Predictions of a model fitted to DFT (not simulated directly):

| Formula | Space group | Functional | Result |
|---|---|---|---|
| Ta₄SiAs₂ | #140 | ML-r²SCAN | ρ0λ product 19 ×10⁻¹⁶ Ω m² |
| cotunnite-type BaH₂ | - | ML-r²SCAN | largest phonon frequency in the Brillouin zone 1079 cm^-1 |
| NiTi7O16 | P2/c | ML-r2SCAN shifted to the HSE06 gap | predicted absorption edge offset above Eg 0.13 eV |
| Er₂Ru₂In | #1 | ML-r²SCAN | stiffness matrix element C44 39 GPa |
| Ca₃Mn₃InGe₂ | #189 | ML-r²SCAN | magnetic moment 0.00 μ_B/atom |
| Mg₂Sn₂AsP₃ | #5 | ML-r2SCAN+rVV10 and r2SCAN | longitudinal e_max 0.1 C/m² |
| MgSc₂WO₆ | #1 | ML-r2SCAN+U and HSE06 | highest thickness coupling coefficient k_t² 0.7 % |
| Ba₄PtAg | #15 | ML-r2SCAN+rVV10 | stiffness matrix element C13 10 GPa |
| PrLi₃ | #186 | ML-r²SCAN | ⟨ε2^inter⟩ (800–2500 nm) 42 |
| C₂₀H₁₀Cl₂N₂O₂ | #2 | ML-r2SCAN+rVV10 shifted to the HSE06 gap | direct absorption onset at α = 1 μm⁻¹ 2.3 eV |
| Ti₂F₄Ge | #139 | ML-r²SCAN | solar absorptivity of the opaque material 65 % |
| MgSbCo₂ | #123 | ML-r²SCAN | reflectivity at the bottom of the spectral dip 44 % |
| ScF2Br | R-3m | ML-r2SCAN+rVV10 | vibrational Helmholtz free energy at 50 K 44 meV/atom |
| Li2CrV(PO4)2(OH)2 | P-1 | ML-r2SCAN+U shifted to the HSE06 gap | long-wavelength limit of the optical refractive index n∞ 1.7 |
| La₃P₂ | #166 | ML-r2SCAN+rVV10 | modulus of hydrostatic compression 42 GPa |
| Sc₄Se | #64 | ML-r²SCAN | ρ0λ product 30 ×10⁻¹⁶ Ω m² |